{"formula": "AlSeBr7", "sg": "Pc, no. 7", "xc": "ML-r²SCAN and r²SCAN+rVV10", "high-frequency dielectric constant": 3.93}